These calculated values have been blurred a little, so none is exact

Formula	Case	Method	E$_{bind}$ (neutral defects, positive = bound) [eV]
m-zirconia	carbon-magnesium pair (CO–MgZr)	approximate HSE06 hybrid DFT	4.89